Wherever a method is named below, the value is a machine-learned estimate of what it would give, not a calculation or measurement. Some random noise has been added.

Our surrogate r²SCAN estimate of the film-substrate work of separation (including relaxation, with the impurity remaining on the surface where it is more stable) for an interface holding N impurities at 4.3e14 cm⁻² between Nb(110) and MgO(001) (remark: not checked against measurements) is 0.4 J/m2.
When the TiAl(101)/LiCl(110) stack with 12.8 atoms/nm² of Al between the layers (remark: this method failed a lab check: a work of adhesion's change between two substrates) is treated with surrogate r²SCAN+rVV10, the relaxed separation work is 0.55 J/m2.
For the interface between Nb(110) and HfSiO4(101) containing a sheet density of 8.0e14 Mg atoms per cm² (remark: this method failed a lab check: a work of adhesion's change between two substrates), surrogate r²SCAN+rVV10 gives the impurity-modified work of separation as 2.27 J/m2.
Next is the Pd(001)/polar orthorhombic hafnia-structured HfO2(210) interface after the addition of 11.4 atoms/nm² of B (remark: not checked against measurements), where surrogate r²SCAN puts the relaxed work of separation at 1.30 J/m2.
Question: For an interface holding O at an areal density of 10.1 nm^-2 between Ag(001) and MgF2(110) (remark: this method failed a lab check: a work of adhesion's change between two substrates), what is the film-substrate work of separation (including relaxation, with the impurity remaining on the surface where it is more stable) in surrogate r²SCAN+rVV10? Answer: 0.9 J/m2.
The surrogate r²SCAN value of the relaxed work of separation (impurity left on the energetically preferred surface) for the Rh(001)/tetragonal zirconia-structured HfO2(001) boundary decorated with 9.4 atoms of O per square nanometre (remark: not checked against measurements) is about 0.43 J/m2.
According to surrogate r²SCAN+rVV10, the impurity-modified work of separation for Ir(001) on β-gallia-structured Ga2O3(100) with 7.1 N atoms per square nanometre between them (remark: this method failed a lab check: a work of adhesion's change between two substrates) equals about 0.48 J/m2.
This section concerns the Ag(111)/LaScO3(001) stack with 0.40 ML of N between the layers (remark: not checked against measurements), whose film-substrate work of separation (including relaxation, with the impurity remaining on the surface where it is more stable) in surrogate r²SCAN is 0.60 J/m2.
Modelling the W(110)/B-terminated HfB2(0001) interface after the addition of Mg impurities at 8.2e14 cm⁻² (remark: this method has passed no lab check, and failed one on pairs that react) with surrogate r²SCAN+rVV10, one finds that the relaxed work of separation (impurity left on the energetically preferred surface) is 2.60 J/m2.
This section concerns the Mg(0001)-on-TiB(210) interface carrying 3.8 atoms of O per square nanometre (remark: not checked against measurements), whose relaxed work of separation (impurity left on the energetically preferred surface) in surrogate r²SCAN is 1.5 J/m2.
